Machine-learning estimates for known or invented materials (not first-principles results)

crystal; symmetry; system; method; remark; result
Fm-3m Li2Se(111)/Immm Rb2PtS2(011) interface; -; -; ML-r2SCAN+rVV10; this method failed a lab check; W_sep 0.45 J m-2
LaNiRuGe2; I-4m2; (102) surface; ML-r2SCAN; -; E_vac − E_F 3.83 eV
Fm-3m Ar(100) on Pna21 MgGeN2(100); -; -; ML-r2SCAN+rVV10; this method failed a lab check; W_sep 0.16 J m-2
Pt(111)/Al-ended Ti3AlC2(0001); -; -; ML-r2SCAN+rVV10; this method failed a lab check; W_sep 4.85 J m-2
GaAs0.25Sb0.75/InP on AlAs0.9375P0.0625(001); -; -; ML-HSE06 with spin–orbit coupling; this method failed a lab check; valence band step from InP to GaAs0.25Sb0.75 1.19 eV
Pd2Si deposited on O-terminated diamond(100); -; -; ML-r2SCAN with HSE06 band edges; this method failed a lab check; n-type Schottky barrier 3.07 eV
Mn2NbSe6; #12; -; ML-r2SCAN+U+rVV10; -; ΔH_f -0.70 eV/atom
VB2 on AlAs(110); -; -; ML-r2SCAN with HSE06 band edges; this method failed a lab check; n-type Schottky barrier 0.69 eV
TiY on amorphous ZrO2 with 7 O/nm² between them; -; -; ML-r2SCAN; "a learned potential made the glass; this method failed a lab check"; WF_eff 3.50 eV
Ti9S2; I41/amd; neutral S vacancy, S-rich; ML-r2SCAN; -; defect formation energy 4.68 eV
Sr6Gd2Te3O18; #148; -; ML-HSE06; -; predicted bandgap energy 5.00 eV
Fm-3m CaTe(100) grown on P-3m1 ZrSe2(0001); -; -; ML-r2SCAN+rVV10 with HSE06 band edges; -; valence band step from ZrSe2 to CaTe 0.76 eV